Properties predicted by machine learning for materials that may not exist

Within ML-DFT (r2SCAN), AlRhSn in P6_3/mmc, #194 is found to have a ρ × λ (worst axis) of 14.5 ×10⁻¹⁶ Ω m². Ti2CTe in R3m, #160 was studied in ML-DFT (r2SCAN), where its ρ × λ (worst axis) equals 37.5 ×10⁻¹⁶ Ω m². In4SrCa2Ba in R-3m, #166 was studied in ML-DFT (r2SCAN), where its ρ × λ (worst axis) equals 21.2 ×10⁻¹⁶ Ω m². Within ML-DFT (r2SCAN), Au9Pd3Ni3Co6Fe8 in Amm2, #38 is found to have a ρ × λ (worst axis) of 15.7 ×10⁻¹⁶ Ω m². Within ML-DFT (r2SCAN), Pd3Cu4La2Sr3 in R3c, #161 is found to have a ρ × λ (worst axis) of 34.0 ×10⁻¹⁶ Ω m². Pt3Pd2Hf7La in C2/m, #12 was studied in ML-DFT (r2SCAN), where its ρ × λ (worst axis) equals 46.2 ×10⁻¹⁶ Ω m². CuPd4Ni3 in C2/m, #12 was studied in ML-DFT (r2SCAN), where its ρ × λ (worst axis) equals 11.6 ×10⁻¹⁶ Ω m². Sn4Ag3Zr2Ge in P-4m2, #115 was studied in ML-DFT (r2SCAN), where its ρ × λ (worst axis) equals 63 ×10⁻¹⁶ Ω m². Mn2ScC2 in Fddd, #70 was studied in ML-DFT (r2SCAN), where its ρ × λ (worst axis) equals 30.5 ×10⁻¹⁶ Ω m². Cu3P2 in P-4m2 was studied in ML-DFT (r2SCAN), where its ρ × λ (worst axis) equals 14.7 ×10⁻¹⁶ Ω m². Within ML-DFT (r2SCAN), WCuAg2 in P4mm, #99 is found to have a ρ × λ (worst axis) of 17.0 ×10⁻¹⁶ Ω m². SIrAuSi2 in P4/nmm, #129 was studied in ML-DFT (r2SCAN), where its ρ × λ (worst axis) equals 68 ×10⁻¹⁶ Ω m².